# Learned estimates of DFT results for real and hypothetical materials (not calculations)

[ML-r2SCAN with HSE06's shift] melt-quenched amorphous HfAlOxNy (Hf:Al = 62:38, O:N = 86:14) (remark: a learned potential made the glass; this method failed a lab check): estimated optical band gap (Tauc) = 4.41 eV
[ML-r2SCAN with HSE06's shift] melt-quenched amorphous Ge0.16As0.19Te0.42Se0.23 (remark: a learned potential made the glass; this method failed a lab check): estimated optical band gap (Tauc) = 0.89 eV
[ML-r2SCAN with HSE06's shift] melt-quenched amorphous Sc0.76Zr0.24O1.62 (remark: a learned potential made the glass; this method failed a lab check): estimated optical band gap (Tauc) = 5.27 eV
[ML-r2SCAN with HSE06's shift] melt-quenched amorphous Si0.49Al0.4Y0.11O1.745 (remark: a learned potential made the glass; this method failed a lab check): estimated optical band gap (Tauc) = 6.47 eV
[ML-r2SCAN with HSE06's shift] melt-quenched amorphous Si0.92Ca0.08O1.92 (remark: a learned potential made the glass; this method failed a lab check): estimated optical band gap (Tauc) = 7.29 eV
[ML-r2SCAN with HSE06's shift] melt-quenched amorphous Y0.32Zr0.15As0.2Se0.33 (remark: a learned potential made the glass; this method failed a lab check): estimated optical band gap (Tauc) = 2.29 eV
[ML-r2SCAN with HSE06's shift] amorphous Sb87B13 oxynitride with 16% N (remark: a learned potential made the glass; this method failed a lab check): estimated optical band gap (Tauc) = 3.26 eV
[ML-r2SCAN with HSE06's shift] melt-quenched amorphous SiCaZrBOxNy (Si:Ca:Zr:B = 53:28:12:7, O:N = 72:28) (remark: a learned potential made the glass; this method failed a lab check): estimated optical band gap (Tauc) = 4.35 eV
[ML-r2SCAN with HSE06's shift] melt-quenched amorphous Si0.18Te0.6Se0.22 (remark: a learned potential made the glass; this method failed a lab check): estimated optical band gap (Tauc) = 0.84 eV
[ML-r2SCAN with HSE06's shift] amorphous Ta58Fe42 oxynitride with 40% N (remark: a learned potential made the glass; this method failed a lab check): estimated optical band gap (Tauc) = 3.22 eV
[ML-r2SCAN with HSE06's shift] melt-quenched amorphous Te0.73La0.27O1.865 (remark: a learned potential made the glass; this method failed a lab check): estimated optical band gap (Tauc) = 3.76 eV
[ML-r2SCAN with HSE06's shift] melt-quenched amorphous Hf0.25Te0.1S0.65 (remark: a learned potential made the glass; this method failed a lab check): estimated optical band gap (Tauc) = 1.99 eV
[ML-r2SCAN with HSE06's shift] amorphous Hf71Mg29 oxide (remark: a learned potential made the glass; this method failed a lab check): estimated optical band gap (Tauc) = 5.59 eV
[ML-r2SCAN with HSE06's shift] melt-quenched amorphous Sn0.73In0.19Si0.04Ga0.04O1.885 (remark: a learned potential made the glass; this method failed a lab check): estimated optical band gap (Tauc) = 2.26 eV
[ML-r2SCAN with HSE06's shift] amorphous Sb57P43 oxide (remark: a learned potential made the glass; this method failed a lab check): estimated optical band gap (Tauc) = 3.75 eV
[ML-r2SCAN with HSE06's shift] amorphous La48Ga24Ta20Pb8 oxide (remark: a learned potential made the glass; this method failed a lab check): estimated optical band gap (Tauc) = 4.39 eV